Surrogate-model predictions

Formula, Space group, Case, Functional, Remark, Result
wurtzite GaN, -, substitutional Ca on the Ga site as a nearest neighbour of substitutional Ge on the Ga site, ML-predicted HSE06, -, binding energy (positive if they attract) (Ca_Ga(0) + Ge_Ga(+1) → Ca_Ga–Ge_Ga(+1)) 0.25 eV
4H-SiC, P63mc, nearest-neighbour pair of the Li interstitial and Ge at a site normally held by C, ML-HSE06, shallow levels aren't counted, ε(+1/-1) − E_V 3.09 eV
zinc-blende GaAs, F-43m, Cu_i interstitial beside W substituting for Ga, estimated HSE06, shallow levels aren't counted, transition level above valence band (+2/+1) 0.69 eV
h-BN, P63/mmc, S_N-F_i pair, ML-estimated HSE06, -, binding energy (positive if they attract) (S_N(+1) + F_i(+1) → S_N–F_i(+2)) -0.4 eV
AlN, P63mc, "Fe migration by the interstitial mechanism, wurtzite, charge +3", estimated r2SCAN, -, kinetic barrier to long-range diffusion 2.07 eV
cubic Sc2O3, Ia-3, S_O-S_O complex, estimated HSE06, -, binding energy of the +2 complex 1.53 eV
monoclinic ZrO2, P21/c, one Cu atom in place of a host Zr atom paired with La substituting for Zr at nearest-neighbour distance, ML-estimated HSE06, -, binding energy associated with Cu_Zr(0) + La_Zr(0) → Cu_Zr–La_Zr(0) 1.44 eV
diamond (C), -, interstitial C next to interstitial O, estimated HSE06, -, binding energy (positive if they attract) (C_i(0) + O_i(0) → C_i–O_i(0)) 3.45 eV
SrTiO3, -, "Re(i) in the +5 charge state, tetragonal", ML-r2SCAN, -, rate-limiting migration barrier 2.61 eV
monoclinic HfO2, P21/c, complex of N at a site normally held by O and the B_Hf substitutional defect at nearest-neighbour separation, ML-estimated HSE06, shallow levels aren't counted, transition level above valence band (-2/-3) 5.59 eV
sapphire (Al2O3), -, Ga substituting for Al paired with Ta at an Al site, estimated HSE06, shallow levels aren't counted, E_C − ε(+2/+1) 3.45 eV
Y3Al5O12, Ia-3d, "vacancy-assisted C on O sites (with V_O) in charge state 0, garnet", ML-estimated r2SCAN, -, diffusion barrier 1.9 eV
orthorhombic Si2N2O, -, nearest-neighbour pair of one Be atom in an interstitial position and Al at a site normally held by Si, ML-HSE06, -, charge-conserving binding energy for Al_Si(-1) + Be_i(+2) → Al_Si–Be_i(+1) 2.18 eV
β-Ga2O3, -, substitutional Zn on the Ga site paired with an extra Ni atom between lattice sites at nearest-neighbour distance, ML-HSE06, shallow levels aren't counted, thermodynamic charge transition level (+2/+1) from the valence band 0.22 eV
litharge-type SnO, -, Cl_O-Zn_Sn pair, ML-estimated HSE06, -, pair binding energy (Cl_O(+1) + Zn_Sn(-2) → Cl_O–Zn_Sn(-1)) 0.9 eV
ZrSiO4, I41/amd, As on O's site next to Hf on Zr's site, ML-predicted HSE06, shallow levels aren't counted, position of the +1/0 level above the VBM 2.65 eV
zinc-blende CdTe, -, Sc atom at an interstitial site [+3], ML-r2SCAN, -, migration energy 0.9 eV
bixbyite In2O3, Ia-3, nearest-neighbor pair of a C atom at an interstitial site and a Mo_In substitution, estimated HSE06, -, binding energy (positive if they attract) (between neutral defects) 1.54 eV
"hafnon, HfSiO4", -, La replacing a Si atom paired with Mg substituting for Hf, ML-estimated HSE06, -, fixed-charge binding energy for La_Si(0) + Mg_Hf(-2) → La_Si–Mg_Hf(-2) 0.93 eV
zinc-blende BAs, -, Ag on B's site next to Si on B's site, ML-estimated HSE06, -, defect-pair binding energy for Ag_B(-1) + Si_B(+1) → Ag_B–Si_B(0) 0.5 eV
bulk 2H-MoS2, -, complex of interstitial Co and S substituting for Mo at nearest-neighbour separation, ML-predicted HSE06, -, pair binding energy (S_Mo(-1) + Co_i(+1) → S_Mo–Co_i(0)) 0.92 eV
Cu2O, Pn-3m, "interstitial Mo diffusion, cuprite, charge +2", ML-predicted HSE06, -, kinetic barrier to long-range diffusion 0.88 eV
cubic Y2O3, Ia-3, Nb on the Y sublattice with the Cd-on-Y substitution as its nearest neighbour, ML-estimated HSE06, shallow levels aren't counted, ε(+1/0) referenced to the valence band edge 3.81 eV
rutile TiO2, -, nearest-neighbour configuration of substitutional Nb on the Ti site and the Te-on-O substitution, estimated HSE06, -, binding energy (attraction positive) for Nb_Ti(+1) + Te_O(+4) → Nb_Ti–Te_O(+5) -0.06 eV
wurtzite BeO, -, complex of germanium replacing a beryllium atom and a nickel interstitial, ML-predicted HSE06, shallow levels aren't counted, (0/-2) level measured from the valence band maximum 7.75 eV
Si, -, "interstitial Fe atoms carrying total charge +2, diamond-cubic", ML-predicted r2SCAN, -, diffusion barrier 0.69 eV
NiSi2, Fm-3m, "vacancy-mediated Cd diffusion, fluorite-type, on Si's site, paired with a vacancy of Si", ML-predicted r2SCAN, -, migration energy 1.81 eV
wurtzite ZnO, -, nearest-neighbour configuration of interstitial K and the Ta-on-Zn substitution, ML-estimated HSE06, -, binding energy of the pair in charge state +1 -0.41 eV
ZnS, -, "Zn-site W with an adjacent Zn vacancy carrying total charge +2, zinc-blende", estimated r2SCAN, -, energy barrier for diffusion (excluding formation) 1.99 eV
InGaZnO4, P2/m, "Fe on the Ga site paired with a Sc atom occupying a Zn site, an ordered alloy", ML-estimated HSE06, shallow levels aren't counted, thermodynamic charge transition level (+1/0) from the valence band 2.32 eV
rutile SnO2, P42/mnm, interstitial Co next to interstitial N, ML-estimated HSE06, -, binding energy of the +4 complex -1.1 eV
rutile GeO2, -, nearest-neighbor pair of a K atom at an interstitial site and Zr in place of one Ge atom, ML-estimated HSE06, -, binding energy (positive if they attract) (Zr_Ge(0) + K_i(+1) → Zr_Ge–K_i(+1)) 0.13 eV